Surrogate-model predictions for known or invented materials (not calculations).

ML-r²SCAN gives Ba2Pt2Al in P21/c a compression modulus of 51.3 GPa.
ML-r²SCAN gives a neutral Ga vacancy in Ga7FeO12 in P-1 (Ga-rich) an energy of formation of 8.38 eV.
ML-r2SCAN+rVV10 with HSE06 band edges predicts that the 1L Sb2Te3/RhTe2 interface (remark: this method failed a lab check) has an E_c − E_F at the interface of 0.24 eV.
ML-r²SCAN predicts that the interchange of one P atom and one Nb atom in Nb4P3N in P-31m (charge: 0) has a formation energy of a pair of neighbouring anti-site defects of 6.10 eV.
ML-r²SCAN gives LiRa2PO2N2 in Cmc21 (temperature: 300) an average LTC at 300 K excluding isotope scattering, from r2SCAN Boltzmann transport calculations of 2.26 W/mK.
ML-r²SCAN predicts that CrIr on Al2O3 (remark: a learned potential made the glass) has a work of separation W_sep without relaxation of 2.07 J m-2.
ML-RPBE predicts that the (10-12) surface of Sc3Ti2Si3 in P63/mcm has a nitrogen adsorption energy calculated with the RPBE functional of -2.46 eV.
ML-RPBE gives the (001) surface plane of Mo5AlPb2 in I4/mcm a sulfur adsorption energy calculated with the RPBE functional of -1.63 eV.
ML-r²SCAN predicts that Ca2MgAu4Zn3 in P-4m2 has a ħω_p of 5.43 eV.
ML-r2SCAN+rVV10 with HSE06 band edges gives P6/mmm TaB2(10-11) on P31c Ge3N4(10-10), fit 2 (remark: this method failed a lab check) an E_c − E_F at the interface of 1.77 eV.
ML-r²SCAN predicts that Sc6GeC2S3 in C2/m has a ħω_p of 2.27 eV.
ML-r²SCAN predicts that Y3Ru3Al in Cmcm has a compression modulus of 111 GPa.
ML-r²SCAN gives the (02-21) surface plane of Zr2Ta5Nb5N20 in R32 a work function Φ of 5.26 eV.
ML-r²SCAN gives the (01-12) surface plane of Sr3NiNb2O9 in P-3m1 an E_vac − E_VBM of 5.30 eV.
ML-r2SCAN+rVV10 predicts that TiN (001)/PbWO4 (101) (scheelite structure) (remark: this method failed a lab check) has a reversible work per unit area to separate the interface into two free surfaces of 0.71 J m-2.
ML-r2SCAN+rVV10 predicts that amorphous Al41Y24Ti20Hf15 oxide (remark: a learned potential made the glass) has a modulus of elasticity in tension of 134 GPa.
ML-r2SCAN+rVV10 predicts that Si8H8F6N2O4S2 in Cc has an E_f of -1.78 eV atom⁻¹.
ML-r²SCAN gives a dilute Ca solute in Rh in Fm-3m a solution energy relative to the elemental solute of 0.47 eV.
ML-r2SCAN+rVV10 gives B4AsP3 in P-43m a modulus of rigidity (G) of 163 GPa.
ML-r2SCAN+rVV10 predicts that As25Sb45Te30 glass (at.%) (remark: a learned potential made the glass) has a modulus of elasticity in tension of 26.3 GPa.
ML-r2SCAN+rVV10 predicts that the (10-1) surface plane of Sr10As2Se7 in C2/m has a surface energy of 0.52 J m-2.
ML-r2SCAN+D3 predicts that Ge77S23 glass (at.%) (remark: a learned potential made the glass) has a formation energy E_f of -0.06 eV atom⁻¹.
ML-r2SCAN+rVV10 predicts that K2NaP in P63/mmc has an effective mass of holes of 3.4 m_e.
ML-r2SCAN with HSE06's shift gives Si0.73B0.27O0.837N0.685 glass (remark: a learned potential made the glass; this method failed a lab check) an estimated Tauc gap of 5.16 eV.
ML-r2SCAN+rVV10 on a learned potential's paths predicts that Al migration by the vacancy mechanism in TlAlP2 in I-42d (charge: 3, path: the easiest) has a migration energy barrier of 1.96 eV.
ML-r²SCAN gives PtAl2 on Ge(110) an interface energy per unit area of 0.92 J m-2.
ML-r2SCAN+rVV10 gives Ba3PbS4 in Pm-3m (remark: without LO-TO splitting) an ω_max(Γ) of 174 cm-1.
ML-r2SCAN+rVV10 with HSE06 band edges gives the 1L MoS2/Nb (100) interface (remark: this method failed a lab check) an E_c − E_F at the interface of 0.85 eV.
ML-r²SCAN predicts that BaSm2O4 in Pnma has an average electron effective mass of 0.71 m_e.
ML-r²SCAN gives (Al2O3)0.493(SiO2)0.373(MgO)0.134 glass (remark: a learned potential made the glass) a formation energy E_f of -3.05 eV atom⁻¹.
ML-r2SCAN+rVV10 predicts that (Al2O3)0.771(Na2O)0.133(SiO2)0.095 glass (remark: a learned potential made the glass) has a ΔE_f of -3.12 eV atom⁻¹.
ML-r²SCAN predicts that CaAlInPbO6 in P21/c has an ε_s of 17.7.